Estimates for ideal, clean interfaces

hexagonal NiAs (101̄0) grown on orthorhombic In₄Te₃ (010) | ML-r2SCAN+rVV10 (remark: this method failed a lab check: work of separation) | interfacial work of separation: 0.41 J m⁻²
cubic ScS (100) grown on ReO3-type ScF₃ (100) | ML-r2SCAN+rVV10 (remark: this method failed a lab check: work of separation) | interfacial work of separation: 0.51 J m⁻²
Pm-3m ZrRu(100) on P4/mmm TaRu(111) | ML-r2SCAN+rVV10 | interfacial work of separation: 5.47 J m⁻²
P-3m1 Ag2F(10-10) on Pnma Co2Si(101) | ML-r2SCAN+rVV10 | interfacial work of separation: 2.35 J m⁻²
P6/mmm YSi2(11-20) on Pnnm Zr2Se(100) | ML-r2SCAN+rVV10 | interfacial work of separation: 1.42 J m⁻²
Ag (001) deposited on Mg-terminated KMgF₃ (001) | ML-r2SCAN+rVV10 (remark: this method failed a lab check: a work of adhesion's change between two substrates) | interfacial work of separation: 0.47 J m⁻²
R-3m Ti5Al2C3(0001) on P63/mmc Mg(10-11) | ML-r2SCAN+rVV10 | interfacial work of separation: 2.59 J m⁻²
Imm2 Cu2GeTe3(010) on I-42d MgGeP2(100) | ML-r2SCAN+rVV10 (remark: this method failed a lab check: work of separation) | interfacial work of separation: 0.78 J m⁻²